Calculated results with some random noise added

HfZrO4 [Pc], Mg_Hf-W_Hf pair, an ordered alloy
functional: approximate HSE06
binding energy (positive if they attract) (Mg_Hf(-1) + W_Hf(+2) → Mg_Hf–W_Hf(+1)): 0.59 eV

alpha-Al2O3 [R-3c], N_O-V_Al complex
functional: approximate HSE06
remark: N_O–v_Al(+2) can rearrange into a lower defect; N_O–v_Al can rearrange into a lower defect; v_Al can rearrange into a lower defect
pair binding energy (N_O(+2) + v_Al(0) → N_O–v_Al(+2)): 5.86 eV

polar orthorhombic HfO2, complex of Si at a Hf site and Ti replacing a Hf atom
functional: approximate HSE06
remark: Si_Hf–Ti_Hf(-4) may not be converged
binding energy (positive if they attract) (Fermi level at the conduction band's bottom): -0.39 eV

quartz (SiO2) [P3221], C_O-Mg_Si pair
functional: approximate HSE06
remark: C_O–Mg_Si(-4) may not be converged
equilibrium binding energy at the conduction band's bottom: -3.98 eV

wurtzite GaN, Fe_Ga-H_i pair
functional: approximate HSE06
binding energy, neutral complex from neutral partners: 1.61 eV

wurtzite AlN, Mg on Al's site next to a vacancy of Al
functional: approximate HSE06
remark: Mg_Al–v_Al can rearrange into a lower defect; v_Al can rearrange into a lower defect
defect-pair binding energy for Mg_Al(-1) + v_Al(0) → Mg_Al–v_Al(-1): -0.34 eV

beta-Ga2O3 [C2/m], Li at a Ga site beside F on the O site
functional: approximate HSE06
Fermi-level-dependent binding energy at the host's own trapped hole's level: 0.23 eV

diamond cubic Si, Te substituting for Si immediately neighbouring one Te atom in place of a host Si atom
functional: approximate HSE06
fixed-charge binding energy for Te_Si(0) + Te_Si(+1) → Te_Si–Te_Si(+1): 1.44 eV

baddeleyite (ZrO2), Ga on Zr's site next to Ti on Zr's site
functional: approximate HSE06
binding energy of the complex formed via Ga_Zr(0) + Ti_Zr(0) → Ga_Zr–Ti_Zr(0): 0.23 eV

zinc-blende InP [F-43m], C on P's site next to interstitial H
functional: approximate HSE06
energy gain upon C_P(-1) + H_i(+1) → C_P–H_i(0): 1.37 eV

CuAu-type InGaAs2, vacancy of As next to a vacancy of In, an ordered alloy
functional: approximate HSE06
remark: v_In can rearrange into a lower defect
neutral-state association energy: 2.02 eV

wurtzite ZnO, Mg on Zn's site next to a vacancy of Zn
functional: approximate HSE06
binding energy (positive if they attract) (Mg_Zn(0) + v_Zn(+1) → Mg_Zn–v_Zn(+1)): 0.29 eV

zircon-type ZrSiO4, P_Si substitutional defect directly beside the N_O substitutional defect
functional: approximate HSE06
binding energy of the neutral pair: 4.83 eV

zinc-blende GaP [F-43m], Mg occupying one Ga site directly beside the Cd_Ga substitutional defect
functional: approximate HSE06
binding energy (positive if they attract) (Fermi level at the valence band's top): 0.31 eV

rhombohedral LaAlO3, Si_Al-V_La complex
functional: approximate HSE06
remark: the host may rearrange around Si_Al–v_La(0)
pair binding energy at total charge 0: -0.3 eV

4H-SiC, complex of the V_C defect and the B-on-C substitution at nearest-neighbour separation
functional: approximate HSE06
energy released by the reaction B_C(-1) + v_C(+1) → B_C–v_C(0): 0.93 eV

cubic BN, C_N-C_N pair
functional: approximate HSE06
binding energy of the pair in charge state +1: 0.83 eV

bixbyite In2O3, single Mg atom replacing In immediately neighbouring substitutional Hf on the In site
functional: approximate HSE06
binding energy in the neutral charge state: 2.7 eV

zinc-blende GaAs, lithium atom at an interstitial site beside substitutional magnesium on the gallium sublattice
functional: approximate HSE06
neutral binding energy: 1.78 eV

hafnon, HfSiO4, Ti_Hf substitutional defect paired with a single H interstitial at nearest-neighbour distance
functional: approximate HSE06
binding energy (positive if they attract) (Fermi level at the conduction band's bottom): -0.63 eV

A-type La2O3, Sr substituting for La paired with Sr replacing a La atom
functional: approximate HSE06
remark: the host may rearrange around Sr_La–Sr_La(0)
binding energy (positive if they attract) (between neutral defects): 1.17 eV

crystalline InGaZnO4, with Ga and Zn ordered in rows, Sn_Ga substitution next to substitutional W on the In sublattice
functional: approximate HSE06
remark: Sn_Ga–W_In(+3) can rearrange into a lower defect
complex binding energy for total charge +3: -0.95 eV

tetragonal SrTiO3, Nb occupying one Ti site with the Sc_Ti substitutional defect as its nearest neighbour
functional: approximate HSE06
remark: sensitive to the host's soft mode; the perfect host can distort, which the reference lacks
energy gain upon Nb_Ti(+1) + Sc_Ti(-1) → Nb_Ti–Sc_Ti(0): 0.08 eV

β-Si3N4, substitutional O on the N site directly beside an extra H atom between lattice sites
functional: approximate HSE06
remark: the host may rearrange around O_N–H_i(0)
binding energy associated with O_N(+1) + H_i(-1) → O_N–H_i(0): 2.46 eV

anatase TiO2, one N atom in place of a host O atom paired with the Al-on-Ti substitution at nearest-neighbour distance
functional: approximate HSE06
remark: the host may rearrange around Al_Ti–N_O(0)
charge-neutral pair binding energy: 1.69 eV

bixbyite Sc2O3, N atom occupying an O site paired with Si in place of one Sc atom
functional: approximate HSE06
pair binding energy at total charge 0: 0.46 eV

germanium, B_Ge-S_Ge complex
functional: approximate HSE06
pair binding energy at total charge 0: 0.44 eV

rutile SnO2 [P42/mnm], N on O's site next to interstitial H
functional: approximate HSE06
binding energy (positive if they attract) (N_O(+1) + H_i(+1) → N_O–H_i(+2)): 0.19 eV